Estimates, from a fitted model

For each compound: ML-estimated S-wave velocity [km/s]; ML-estimated volume per atom [Å³]; ML-estimated thermal conductivity [W/(cm K)]; ML-estimated point of fusion [K]
MnIn₃ intermetallic, 1.87 21.3 0.147 811
Cu8SSe6, 1.80 18.42 0.0261 1031
Ba₂CS, 1.87 29.9 0.0116 1470
TlHSeO₃, 1.33 15.71 0.0080 593
europium zinc arsenide Eu₂ZnAs₂, 2.29 25.8 0.0134 1553
Zr₃.₇₁Sn₀.₂₉ intermetallic, 2.39 23.0 0.099 1801